Ba3Cr2S6 in R-3c / ML-r2SCAN meta-GGA / lattice vibrational free energy at 600 K -147 meV per atom
Rb2GeTe3 in P-1 / ML-r2SCAN+rVV10 shifted to the HSE06 gap / absorption threshold for vertical transitions at α = 1 μm⁻¹ 1.81 eV
PbCuK2Br6 in R3, No. 146 / ML-r2SCAN+U+rVV10 shifted to the HSE06 gap / absorption threshold for vertical transitions at α = 10 μm⁻¹ 1.31 eV
anti-Ruddlesden-Popper Ba4Bi2O / ML-r2SCAN+rVV10 / elastic constant C12 20 GPa